Rough figures, taken from calculations and perturbed at random

alpha-Al₂O₃ (R3̄c, no. 167), nearest-neighbor V_Al–Y_Al pair; approximate HSE06 hybrid DFT (remark: Y_Al–v_Al can rearrange into a lower defect; v_Al can rearrange into a lower defect); association energy for (Y_Al-V_Al) (q = 0) from Y_Al (q = 0) + V_Al (q = 0) (positive means attraction) 1.04 eV
HfZrO4 (Pc), Ga on Hf's site next to W on Hf's site, an ordered alloy; approximate HSE06 hybrid DFT (remark: a level of Ga_Hf–W_Hf may be missing); association energy for (Ga_Hf-W_Hf) (q = +2) from Ga_Hf (q = 0) + W_Hf (q = +2) (positive means attraction) 0.25 eV
AlN, nearest-neighbor Zn_Al–C_N pair; approximate HSE06 hybrid DFT; acceptor ionization energy (0/1-) 1.57 eV
orthorhombic YF₃, C diffusing interstitially, doubly negative, unpaired electrons: 2; approximate HSE06 hybrid DFT; migration energy (Em) parallel to [0 0 1] 0.64 eV
4H-SiC (P63mc), C on Si's site next to F on C's site; approximate HSE06 hybrid DFT; association energy for (C_Si-F_C) (q = -1) from C_Si (q = 0) + F_C (q = -1) (positive means attraction) 2.63 eV
monoclinic HfO₂ (P2₁/c, no. 14), nearest-neighbor V_O–S_O pair; approximate HSE06 hybrid DFT (remark: a level of S_O–v_O may be missing); association energy for (S_O-V_O) (q = -2) from S_O (q = -1) + V_O (q = -1) (positive means attraction) 0.92 eV
cubic Sc2O3 (Ia-3), Al on Sc's site next to Zr on Sc's site; approximate HSE06 hybrid DFT; association energy for (Al_Sc-Zr_Sc) (q = 0) from Al_Sc (q = 0) + Zr_Sc (q = 0) (positive means attraction) -0.01 eV
Si2N2O (Cmc21), F on O's site next to O on N's site; approximate HSE06 hybrid DFT; association energy for (F_O-O_N) (q = -2) from F_O (q = -1) + O_N (q = -1) (positive means attraction) 0.64 eV
zinc-blende InP (F-43m), Cd on In's site next to O on P's site; approximate HSE06 hybrid DFT; association energy for Fermi level in the middle of the gap (positive means attraction) 1.06 eV
tetragonal GeO₂, nearest-neighbor V_O–N_O pair; approximate HSE06 hybrid DFT; association energy for (N_O-V_O) (q = +1) from N_O (q = -1) + V_O (q = +2) (positive means attraction) 1.34 eV
GaN, nearest-neighbor In_Ga–Cd_Ga pair; approximate HSE06 hybrid DFT; association energy for (Cd_Ga-In_Ga) (q = 0) from Cd_Ga (q = 0) + In_Ga (q = 0) (positive means attraction) -0.03 eV
wurtzite BeO (P6₃mc, no. 186), nearest-neighbor V_O–Li_Be pair; approximate HSE06 hybrid DFT (remark: some electrons of Li_Be–v_O(-4) may be the host's own; Li_Be–v_O(-4) has rearranged away from the named sites; Li_Be–v_O(-4) may not be converged; some electrons of v_O(-4) may be the host's own; v_O(-4) has rearranged away from the named sites; v_O(-4) may not be converged; the host may rearrange around v_O(-4)); association energy for Fermi level at the conduction band minimum (positive means attraction) -2.03 eV
low quartz (SiO₂), nearest-neighbor N_O–F_O pair; approximate HSE06 hybrid DFT (remark: F_O–N_O(+1) has rearranged away from the named sites; F_O–N_O(0) has rearranged away from the named sites); (1+/0) donor level above the valence band 1.21 eV
tetragonal SnO, vacancy-assisted diffusion of substitutional Cl on O sites, singly positive; approximate r2SCAN meta-GGA; migration energy for two-dimensional diffusion in the (0 0 1) plane 1.83 eV
MgO, V_Mg; approximate HSE06 hybrid DFT; (1-/2-) double acceptor level above the valence band 1.19 eV
bixbyite In₂O₃ (Ia3̄, no. 206), nearest-neighbor Zr_In–F_O pair; approximate HSE06 hybrid DFT; association energy for Fermi level in the middle of the gap (positive means attraction) -0.65 eV
Si, nearest-neighbor Bi_Si–Bi_Si pair; approximate HSE06 hybrid DFT; association energy for (Bi_Si-Bi_Si) (q = +1) from Bi_Si (q = 0) + Bi_Si (q = +1) (positive means attraction) -0.06 eV
diamond (C), nearest-neighbor Be_C–Al_C pair; approximate HSE06 hybrid DFT; association energy for neutral pair from neutral constituents (positive means attraction) 5.57 eV
zinc-blende SiGe, nearest-neighbor Fᵢ–As_Si pair, alloy in an ordered configuration; approximate HSE06 hybrid DFT (remark: F_i can rearrange into a lower defect); association energy for Fermi level in the middle of the gap (positive means attraction) 0.47 eV
AlAs, nearest-neighbor Si_Al–O_As pair; approximate HSE06 hybrid DFT; association energy for neutral pair from neutral constituents (positive means attraction) 1.72 eV
ZnGaInO₄ (P2/m, no. 10), nearest-neighbor W_In–Hf_In pair, alloy in an ordered configuration; approximate HSE06 hybrid DFT; association energy for (Hf_In-W_In) (q = +3) from Hf_In (q = +1) + W_In (q = +2) (positive means attraction) -1.15 eV
monoclinic ZrO₂ (P2₁/c, no. 14), nearest-neighbor N_O–Mg_Zr pair; approximate HSE06 hybrid DFT; (0/3-) transition level above the valence band 2.69 eV
bixbyite Y₂O₃, nearest-neighbor V_O–Hf_Y pair; approximate HSE06 hybrid DFT; association energy for neutral pair from neutral constituents (positive means attraction) 0.87 eV
HfSiO₄ (I4₁/amd, no. 141), nearest-neighbor Y_Hf–Y_Hf pair; approximate HSE06 hybrid DFT; association energy for (Y_Hf-Y_Hf) (q = -1) from Y_Hf (q = -1) + Y_Hf (q = 0) (positive means attraction) 0.26 eV
Ge, nearest-neighbor S_Ge–Ga_Ge pair; approximate HSE06 hybrid DFT; association energy for (Ga_Ge-S_Ge) (q = -1) from Ga_Ge (q = -1) + S_Ge (q = 0) (positive means attraction) 0.58 eV
hexagonal La₂O₃, C_La; approximate HSE06 hybrid DFT (remark: a lower state of C_La(+2) may be missing; C_La can rearrange into a lower defect; the host may rearrange around C_La(+3)); (3+/2+) triple donor level above the valence band -0.38 eV
beta-Ga2O3 (C2/m), S on O's site next to interstitial Ga; approximate HSE06 hybrid DFT (remark: S_O–Ga_i(+7) may not be converged; S_O(+4) may not be converged; the host may rearrange around S_O(+4)); association energy for (S_O-Gaᵢ) (q = +7) from S_O (q = +4) + Gaᵢ (q = +3) (positive means attraction) -2.47 eV
GaSb, nearest-neighbor Hᵢ–V_Sb pair; approximate HSE06 hybrid DFT (remark: v_Sb–H_i can rearrange into a lower defect); (2+/0) transition level above the valence band 0.3 eV
GaAs, nearest-neighbor Si_Ga–As_Ga pair; approximate HSE06 hybrid DFT; (2+/1+) double donor level above the valence band 0.22 eV
hexagonal BN, nearest-neighbor N_B–C_B pair; approximate HSE06 hybrid DFT; association energy for Fermi level in the middle of the gap (positive means attraction) -0.29 eV
2H-WS₂ (P6₃/mmc, no. 194), nearest-neighbor N_S–N_S pair; approximate HSE06 hybrid DFT (remark: N_S–N_S(-1) has its parts in two layers); acceptor ionization energy (0/1-) 0.11 eV
rhombohedral LaAlO3 (R-3c), N on O's site next to interstitial H; approximate HSE06 hybrid DFT; association energy for (N_O-Hᵢ) (q = -2) from N_O (q = -1) + Hᵢ (q = -1) (positive means attraction) -0.17 eV